Predictions of a model fitted to DFT:

tetragonal CsPaS3 (I4/mcm, No. 140) was studied in ML-HSEsol, where its estimated least direct gap equals 2.07 eV.

Within ML-HSE06, orthorhombic CsRbSr2B2O6 (Pnnm, No. 58) is found to have an estimated least direct gap of 5.12 eV.